The following values are all machine-learning estimates of the named functional's results, rather than calculations or measurements. Some random noise has been added.

When Pb(111) on rock salt-type MgO(110) with C at 0.93 monolayer coverage between them (remark: not checked against measurements) is treated with surrogate r2SCAN, the relaxed work of separation (impurity left on the energetically preferred surface) is about 0.6 J/m².
The short answer is that the surrogate r2SCAN+rVV10 work of separation after relaxation for Pt(111) on tetragonal zirconia-type ZrO2(001) with F impurities at 1.0e15 cm⁻² where the two meet (remark: this method failed a lab check: a work of adhesion's change between two substrates) is 1.4 J/m2.
The surrogate r2SCAN+rVV10 result for the work of separation (relaxed, with the impurity staying on whichever surface gives the lower energy) of a film of Sn(100) on ZrN(001) (rock salt structure) with Ti at 2.9 atoms per nm² at the interface (remark: this method has passed no lab check, and failed one on pairs that react) is about 1.8 J/m².
Density functional theory with surrogate r2SCAN+rVV10 puts the interfacial work of separation for Sn(100) on TiN(001) (rock salt structure) with 6.7e14 Cl atoms per square centimetre trapped beneath the film (remark: this method has passed no lab check, and failed one on pairs that react) at 0.9 J/m².
We report the surrogate r2SCAN+rVV10 work of separation after relaxation for Sc(0001) on MgAl2O4(001) (spinel structure) with 1.60 ML of C trapped beneath the film (remark: this method failed a lab check: a work of adhesion's change between two substrates) as 1.6 J/m².
The relaxed work of separation (impurity left on the energetically preferred surface) for C-ended ζ-Fe2N-type W2C(110) coated with Mo(110), with C at 0.25 monolayer coverage at the boundary (remark: not checked against measurements), according to surrogate r2SCAN, is 3.6 J/m2.
The surrogate r2SCAN data give the relaxed work of separation for the Au(111)/Mo-ended A15-type Mo3Si(001) junction incorporating 0.80 ML of O (remark: not checked against measurements) as about 0.6 J/m².
Turning to a film of In(101) on rutile-type RuO2(110) with an amount of C equivalent to 0.40 ML at the interface (remark: this method has passed no lab check, and failed one on pairs that react), the surrogate r2SCAN+rVV10 work of adhesion (energy per area to part the interface into relaxed surfaces, leaving the impurity where the energy is lower) amounts to 1.09 J/m2.
For the relaxed work of separation (cost per unit area of detaching the film, with the impurity on the more favourable face) of anti-CdI2-type Nb2C(01-11) coated with La(001), with Ti impurities at 1.1e15 cm⁻² at the boundary (remark: not checked against measurements), surrogate r2SCAN yields 2.25 J/m2.
The entry for the interface between Cd(0001) and β-gallia-type Al2O3(100) containing 8.2 atoms of Cr per square nanometre (remark: not checked against measurements) records the surrogate r2SCAN relaxed separation work as 0.40 J/m2.
The work of separation (relaxed separated slabs minus the joined interface, per unit area, with the impurity on its preferred side) that surrogate r2SCAN+rVV10 assigns to Ru(0001) bonded to B-ended aluminium diboride-type VB2(0001) with 13.0 Zr atoms per square nanometre in between (remark: this method has passed no lab check, and failed one on pairs that react) is 5.6 J/m².
Checked the surrogate r2SCAN+rVV10 relaxed separation work (lower of the values for leaving the impurity on the film or on the substrate) for Cu(111) on TiSi-ended Ti5Si3(0001) (Mn5Si3 structure) with 10.5 atoms of F per square nanometre between them (remark: this method has passed no lab check, and failed one on pairs that react) and got 0.7 J/m2.
With the surrogate r2SCAN functional, the relaxed work of separation for the Sb(0001)-on-MoO2(010) (tugarinovite structure) interface carrying 14.0 S atoms per square nanometre (remark: not checked against measurements) works out to 0.1 J/m2.
For an overlayer of Pb(001) on RuSi(110) (caesium chloride structure) with Cr at an areal density of 2.8 nm^-2 at the buried interface (remark: this method has passed no lab check, and failed one on pairs that react), the relaxed adhesion energy (work per area to split the interface, minimized over which surface keeps the impurity) at the surrogate r2SCAN+rVV10 level of theory is about 1.90 J/m2.
